Surrogate-model predictions

Al_int^-1 in ZnSe in F-43m (zinc-blende) was studied in surrogate r2SCAN, where its migration barrier equals 0.99 eV.

Mobile interstitial Ge carrying total charge +4 in fluorite CaF2 was studied in ML-predicted HSE06, where its activation energy for migration equals 2.38 eV.

Nb_Si–V_Si pair in charge state -1 in SiC (4H) was studied in ML-estimated HSE06, where its migration barrier equals 4.6 eV.

Within ML-estimated r2SCAN, Fe interstitial carrying total charge +3 in monoclinic HfO2 is found to have an energy barrier for diffusion (excluding formation) of 3.29 eV.

Ge in interstitial configuration carrying total charge +2 in ZnTe (zinc-blende) was studied in surrogate HSE06, where its migration barrier equals 1.03 eV.

Mobile interstitial O in the 0 charge state in zinc-blende GaAs was studied in ML-r2SCAN, where its migration enthalpy equals 1.92 eV.

Migration of interstitial H in NiSi2 in Fm-3m (fluorite-type) was studied in ML-estimated r2SCAN, where its kinetic barrier to long-range diffusion equals 0.6 eV.

Within surrogate r2SCAN, Si migration by the interstitial mechanism in LiTaO3 in R3c (rhombohedral, charge +2) is found to have a diffusion barrier of 1.58 eV.

Within surrogate r2SCAN, As_O–V_O pair, q = -1 in La2O3 in P-3m1 (hexagonal) is found to have a migration barrier of 2.77 eV.

Within ML-estimated r2SCAN, interstitial Ti atoms in charge state +2 in bixbyite In2O3 is found to have a hopping barrier for long-range diffusion of 1.53 eV.

Within ML-predicted r2SCAN, Cl interstitial, q = +1 in bixbyite Y2O3 is found to have a migration barrier of 1.68 eV.

Within surrogate HSE06, interstitial Cr diffusion in TiO2 in I41/amd (anatase, charge +6) is found to have an energy barrier for diffusion (excluding formation) of 1.94 eV.